Machine-learning estimates, not calculations

## P4/mmm MnGa(001) on P42/n Hf3Ge(100)
ML-estimated r2SCAN+rVV10 results
ideal work of separation (W_sep): 3.63 J m⁻²

## F-43m BeTe(110) on I4mm Pb2ZrTiO6(100) [perovskite (110)]
ML-estimated r2SCAN+rVV10 results
ideal work of separation (W_sep): 1.61 J m⁻²

## Re(10-10) (P63/mmc) covered by PtGe(011) (Pnma)
ML-estimated r2SCAN+rVV10 results
ideal work of separation (W_sep): 3.28 J m⁻²

## Zn2SnO4(010) (Imma) [spinel (110)] covered by BaBiO3(10-1) (C2/m)
ML-estimated r2SCAN+rVV10 results
ideal work of separation (W_sep): 1.64 J m⁻²

## TiSi(210) (Pnma) covered by WSi2(001) (I4/mmm)
ML-estimated r2SCAN+rVV10 results
ideal work of separation (W_sep): 2.67 J m⁻²

## Gd2BiO2(001) (I4/mmm) covered by TiB(001) (Pnma)
ML-estimated r2SCAN+rVV10 results
ideal work of separation (W_sep): 2.87 J m⁻²

## ScF3(110) (Pm-3m) covered by Cu2S(101) (P43212)
ML-estimated r2SCAN+rVV10 results
ideal work of separation (W_sep): 0.39 J m⁻²

## BaZrO3(100) (Pm-3m) covered by Zr9S2(001) (I41/amd)
ML-estimated r2SCAN+rVV10 results
remark: this method failed a lab check: work of separation
ideal work of separation (W_sep): 2.09 J m⁻²

## HfSe3(001) (P21/m) covered by Ti5Te4(110) (I4/m)
ML-estimated r2SCAN+rVV10 results
remark: this method failed a lab check: work of separation
ideal work of separation (W_sep): 0.7 J m⁻²

## NbAs2(001) (C2/m) covered by Ir(110) (Fm-3m)
ML-estimated r2SCAN+rVV10 results
ideal work of separation (W_sep): 4.45 J m⁻²

## AuSn4(110) (Ccce) covered by Pd3B(110) (Pnma)
ML-estimated r2SCAN+rVV10 results
ideal work of separation (W_sep): 2.47 J m⁻²

## Ni(100) (Fm-3m) covered by MoGe2(100) (Pnma)
ML-estimated r2SCAN+rVV10 results
ideal work of separation (W_sep): 3.6 J m⁻²

## Ge(110) (Fd-3m) covered by ZrO2(110) (Fm-3m)
ML-estimated r2SCAN+rVV10 results
ideal work of separation (W_sep): 1.15 J m⁻²

## Fm-3m Rh2P(110) on I-42d AgInSe2(101)
ML-estimated r2SCAN+rVV10 results
remark: this method failed a lab check: work of separation
ideal work of separation (W_sep): 1.4 J m⁻²

## ZnAl2Te4(100) (I-4) covered by LaP(100) (Fm-3m)
ML-estimated r2SCAN+rVV10 results
ideal work of separation (W_sep): 0.43 J m⁻²

## InSb(110) (F-43m) covered by Fe(110) (Im-3m)
ML-estimated r2SCAN+rVV10 results
remark: this method failed a lab check: work of separation
ideal work of separation (W_sep): 2.02 J m⁻²

## SnO2(110) (P42/mnm) covered by Rb2PtCl6(110) (Fm-3m)
ML-estimated r2SCAN+rVV10 results
ideal work of separation (W_sep): 0.37 J m⁻²

## Pm-3m Ti3AlC(100) on Fd-3m ZnAl2O4(100)
ML-estimated r2SCAN+rVV10 results
remark: this method failed a lab check: work of separation
ideal work of separation (W_sep): 3.39 J m⁻²

## TiN(001) on PdSi(011) (MnP structure)
ML-estimated r2SCAN+rVV10 results
remark: this method has passed no lab check, and failed one on pairs that react
separation work: 1.65 J m⁻²

## K(110)/Zr-ended aluminium diboride-structured ZrB2(0001) stack
ML-estimated r2SCAN+rVV10 results
remark: this method has passed no lab check, and failed one on pairs that react
separation work: 1.3 J m⁻²

## P63/mmc Ru(0001) on I4/mcm Hf2Ge(112)
ML-estimated r2SCAN+rVV10 results
ideal work of separation (W_sep): 4.43 J m⁻²

## TaAs(001) (I41md) covered by MoB2(10-11) (R-3m)
ML-estimated r2SCAN+rVV10 results
ideal work of separation (W_sep): 4.97 J m⁻²

## MgAl2C2(0001) (P-3m1) covered by TaO2(110) (P42/mnm)
ML-estimated r2SCAN+rVV10 results
remark: this method failed a lab check: work of separation
ideal work of separation (W_sep): 1.63 J m⁻²

## P63/mmc Ru(0001) on P-4m2 InGaSb2(100) [zincblende (110)]
ML-estimated r2SCAN+rVV10 results
remark: this method failed a lab check: work of separation
ideal work of separation (W_sep): 2.29 J m⁻²

## CuGaSe2(103) (I-42d) covered by HfB2(11-20) (P6/mmm)
ML-estimated r2SCAN+rVV10 results
remark: this method failed a lab check: work of separation
ideal work of separation (W_sep): 1.93 J m⁻²

## K2SnCl6(110) (Fm-3m) covered by BeSiN2(010) (Pna21)
ML-estimated r2SCAN+rVV10 results
ideal work of separation (W_sep): 0.47 J m⁻²

## La2O2Se(0001) (P-3m1) covered by ZrIr3(111) (Pm-3m)
ML-estimated r2SCAN+rVV10 results
remark: this method failed a lab check: work of separation
ideal work of separation (W_sep): 1.5 J m⁻²

## MgF2(100) (P42/mnm) covered by ThN(111) (Fm-3m)
ML-estimated r2SCAN+rVV10 results
remark: this method failed a lab check: work of separation
ideal work of separation (W_sep): 0.84 J m⁻²

## Sr2In2O5(100) (Ima2) covered by TiAlN2(001) (P4/mmm) [rock salt (100)]
ML-estimated r2SCAN+rVV10 results
remark: this method failed a lab check: work of separation
ideal work of separation (W_sep): 3.49 J m⁻²

## FeNi3(100) (Pm-3m) covered by Nb3Al2C(100) (P4132)
ML-estimated r2SCAN+rVV10 results
ideal work of separation (W_sep): 4.44 J m⁻²

## BaAg5(0001) (P6/mmm) covered by Ti5Al2C3(0001) (R-3m)
ML-estimated r2SCAN+rVV10 results
ideal work of separation (W_sep): 3.08 J m⁻²

## HfH2(101) (I4/mmm) covered by Mg(10-10) (P63/mmc)
ML-estimated r2SCAN+rVV10 results
ideal work of separation (W_sep): 1.75 J m⁻²